About these data: all values are estimated by a machine-learned model of the named method and are neither calculated nor measured. Some random noise has been added.

At the ML-estimated DFT (r2SCAN) level, the relaxed adhesion energy (work per area to split the interface, minimized over which surface keeps the impurity) for the Fe (110)/NiGe (011) (MnP type) boundary decorated with F at 1/4 monolayer coverage (remark: not checked against measurements) is 2.2 J m-2.
Q: What is the ML-estimated r²SCAN+rVV10 relaxed interfacial work of separation for Au (001)/NiGe (011) (MnP type) with 5.6 H atoms per square nanometre between film and substrate (remark: this method has passed no lab check, and failed one on pairs that react)? A: 1.73 J m-2.
Checked the ML-estimated DFT (r2SCAN) separation energy per unit area (after relaxation, impurity kept on the side that minimizes the energy) for W (110) on B-terminated Mo$_2$B (001) (CuAl2 type) with 1.1e15 atoms/cm² of C where the two meet (remark: not checked against measurements) and got about 2.9 J m-2.
We report the ML-estimated DFT (r2SCAN) relaxed film-substrate work of separation for an interface holding 12.6 atoms/nm² of O between In (101) and ZrO$_2$ (001) (tetragonal zirconia structure) (remark: not checked against measurements) as 0.3 J m-2.
For the relaxed work of adhesion for the CuAu (101)/Hf-terminated HfB$_2$ (0001) (aluminium diboride type) junction incorporating 11.8 atoms/nm² of S (remark: not checked against measurements), the ML-estimated DFT (r2SCAN) value is 0.7 J m-2.
[ML-estimated DFT (r2SCAN)] The work of separation (relaxed, with the impurity staying on whichever surface gives the lower energy) for In (101) in contact with Ti-terminated Ti$_5$Si$_3$ (0001) (Mn5Si3 type) across an interface containing S impurities at 2.1e14 cm⁻² (remark: not checked against measurements) is 1.4 J m-2.
Density functional theory with ML-estimated DFT (r2SCAN) puts the relaxed interfacial work of separation for the interface between Re (0001) and WO$_3$ (010) (monoclinic tungsten trioxide type) containing Cl at a dose of 8.1e14 cm^-2 (remark: not checked against measurements) at 0.14 J m-2.
For Sc-terminated ScB$_2$ (0001) (aluminium diboride type) covered first with F at 1/2 monolayer coverage and then with Cu (111) (remark: not checked against measurements), the ML-estimated DFT (r2SCAN) relaxed separation work (lower of the values for leaving the impurity on the film or on the substrate) is 0.3 J m-2.
Turning to the Ag (111)-on-LaScO$_3$ (001) (orthorhombic perovskite type) interface carrying O at 0.50 monolayer coverage (remark: not checked against measurements), the ML-estimated DFT (r2SCAN) work of separation (relaxed separated slabs minus the joined interface, per unit area, with the impurity on its preferred side) amounts to 1.38 J m-2.
At the ML-estimated r²SCAN+rVV10 level, the work of separation (relaxed separated slabs minus the joined interface, per unit area, with the impurity on its preferred side) for the Sb (0001)/LaOBr (001) (matlockite type) boundary decorated with H impurities at 1.2e15 cm⁻² (remark: this method failed a lab check: a work of adhesion's change between two substrates) is 0.0 J m-2.
The predicted relaxed work of adhesion for an overlayer of Ni (001) on LiF (110) (rock salt type) with a sheet density of 5.2e14 Cl atoms per cm² at the buried interface (remark: not checked against measurements), using ML-estimated DFT (r2SCAN), is 0.2 J m-2.
Note that the ML-estimated r²SCAN+rVV10 relaxed work of adhesion for Sb (0001) deposited over 10.9 atoms of Cr per square nanometre on ZnO (10$\bar{1}$0) (wurtzite type) (remark: this method failed a lab check: a work of adhesion's change between two substrates) is 1.6 J m-2.
With exchange and correlation described by ML-estimated DFT (r2SCAN), the relaxed work of separation (impurity left on the energetically preferred surface) for a layer of Cu (111) on a substrate of ZrC (001) (rock salt type) with 3/4 ML of B sandwiched between them (remark: not checked against measurements) is about 3.1 J m-2.
